Task: estimate the ML model of a dielectric-dependent hybrid + SOC result for β-Al₀.₅Ga₁.₅O₃/β-AlIn₀.₅Ga₀.₅O₃, strained to β-Al₁.₂₅Ga₀.₇₅O₃ (010) (remark: this method failed a lab check).
Answer: Ec(β-AlIn₀.₅Ga₀.₅O₃) - Ec(β-Al₀.₅Ga₁.₅O₃) -0.60 eV

Task: estimate the ML model of a dielectric-dependent hybrid + SOC result for SrGeO₃/BaSn₀.₅Ti₀.₅O₃, strained to CaZrO₃ (001) (remark: this method failed a lab check).
Answer: Ec(BaSn₀.₅Ti₀.₅O₃) - Ec(SrGeO₃) 2.41 eV